Surrogate-model predictions.

R-3m RbHoS2(10-14) on Pa-3 PtP2(110) by ML-r²SCAN+rVV10 with HSE06 band edges (remark: 4f levels left out) → ΔE_v (RbHoS2 relative to PtP2) -0.95 eV
Na2Te(111) [Fm-3m]/Ca2Si(001) [Pnma] heterointerface, coincidence cell 2 by ML-r²SCAN+rVV10 with HSE06 band edges → ΔE_v (Na2Te relative to Ca2Si) -2.47 eV
YOF(0001) [R-3m]/HfO2(111) [Fm-3m] heterointerface by ML-r²SCAN+rVV10 with HSE06 band edges → ΔE_v (YOF relative to HfO2) -0.27 eV
SnF4(001) [I4/mmm]/ZnTe(100) [F-43m] heterointerface, coincidence cell 2 by ML-r²SCAN+rVV10 with HSE06 band edges → ΔE_v (SnF4 relative to ZnTe) -5.49 eV
Fm-3m LiCl(100) on C2/c BiVO4(010), fit 3 by ML-r²SCAN+rVV10 with HSE06 band edges → ΔE_v (LiCl relative to BiVO4) -0.19 eV
RbHoSe2(0001) [R-3m]/GeO2(100) [P42/mnm] heterointerface by ML-r²SCAN+rVV10 with HSE06 band edges (remark: 4f levels left out) → ΔE_v (RbHoSe2 relative to GeO2) 3.79 eV
SrZn2As2(0001) [P-3m1]/Te2SO7(110) [Pmn21] heterointerface, coincidence cell 2 by ML-r²SCAN+rVV10 with HSE06 band edges → ΔE_v (SrZn2As2 relative to Te2SO7) 3.04 eV
ScPO4(110) [I41/amd]/Al2O3(01-12) [R-3c] heterointerface by ML-r²SCAN+rVV10 with HSE06 band edges → ΔE_v (ScPO4 relative to Al2O3) -0.66 eV
MgO(100) [Fm-3m]/AlF3(10-14) [R-3c] heterointerface by ML-r²SCAN+rVV10 with HSE06 band edges → ΔE_v (MgO relative to AlF3) 5.01 eV
BaH2(100) [Pnma]/SrCaSi(100) [Pnma] heterointerface by ML-r²SCAN+rVV10 with HSE06 band edges → ΔE_v (BaH2 relative to SrCaSi) -2.41 eV
I41/a BaAu2O4(100) on P42/mmc PtS(100) by ML-r²SCAN+rVV10 with HSE06 band edges → ΔE_v (BaAu2O4 relative to PtS) -1.15 eV
CdTe(110) [F-43m]/CuGaO2(01-12) [R-3m] heterointerface, coincidence cell 2 by ML-r²SCAN+rVV10 with HSE06 band edges → ΔE_v (CdTe relative to CuGaO2) 0.55 eV
PtGeSe(010) [Pca21]/CaF2(111) [Fm-3m] heterointerface, coincidence cell 2 by ML-r²SCAN+rVV10 with HSE06 band edges → ΔE_v (PtGeSe relative to CaF2) 3.94 eV
GaN(10-10) [P63mc]/CdZnTe2(001) [P-4m2] [zincblende (100)] heterointerface by ML-r²SCAN+rVV10 with HSE06 band edges → ΔE_v (GaN relative to CdZnTe2) -1.28 eV
KErS2(10-14) [R-3m]/Ag2MoO4(111) [Fd-3m] heterointerface by ML-r²SCAN+rVV10 with HSE06 band edges (remark: 4f levels left out) → ΔE_v (KErS2 relative to Ag2MoO4) 0.68 eV
R-3m CuGaO2(01-12) on Pmc21 AlGaN2(010) [wurtzite (10-10)] by ML-r²SCAN+rVV10 with HSE06 band edges → ΔE_v (CuGaO2 relative to AlGaN2) 1.08 eV